trigonal Cs1 O12 Se2 Ta3 (space group P-3m1), substitutional chlorine impurity at the oxygen site (ClO) by ML-HSE (remark: further charges may be stable) -> transition level above valence band (0/-1) 3.34 eV
La2Sc2O (space group P4/mmm) by ML-r²SCAN+rVV10 -> estimated band gap 0.00 eV